Estimates, from a fitted model

For each compound: ML-estimated thermal conductivity [W m⁻¹ K⁻¹]; ML-estimated Debye temperature Θ_D [K]; ML-estimated linear thermal expansion coefficient [ppm/K]; ML-estimated formation enthalpy [eV/atom]
Ba₀.₈₂Be₀.₁₈Se: 1.31 204 15.7 -2.05
Ho₃Al₅O₁₂ garnet: 9.2 637 7.1 -3.67
Sn₀.₁₇Pb₀.₈₃S: 0.73 202 20.8 -0.49
Lu2(CO3)3: 3.84 358 9.4 -2.45
GaAgHg2Te4: 0.93 152 6.6 -0.23
Cd₈Hg₃Ge₅Te₉Se₁₂: 0.61 168 8.6 -0.40
Ba₂LaMoO₆: 1.64 343 9.7 -2.97
Al₂O: 32.4 622 12.1 -1.67
Ca0.98Mg0.02CO3: 2.33 502 19.5 -2.52
HfNiSb: 11.0 284 10.9 -0.67
TbNiO: 13.7 336 11.8 -2.04
Y2Te5: 23.9 198 14.7 -1.15
CeSiNi₄: 18.3 373 12.0 -0.56
Bi₃ZnAlS₇: 0.67 227 11.5 -0.62
BO: 64 617 9.8 -2.08
Ca₀.₇₂Sr₀.₂₈F₂: 4.09 454 19.7 -4.23